Surrogate-model predictions

ML-r2SCAN+rVV10 predicts that body-centered cubic tantalum(111) on tetragonal cobalt distannide (101) has a separation work of 3.35 J/m2.